Estimates, from a fitted model

For each compound: ML-estimated band gap [electronvolts]; ML-estimated Debye temperature [K]
ZrSe1.85S0.15: 1.08 223
Si0.99Ge0.01V4S8: 0.47 398
K7CeIn6Ge3Se20: 2.27 165
Zn0.2Mn0.8Ga2Se4: 2.51 237
InCuSe1.77S0.23: 0.98 225
Cu1.92Ba0.08O: 2.32 206
CeHO: 2.05 382
C0.8N0.2: 3.22 639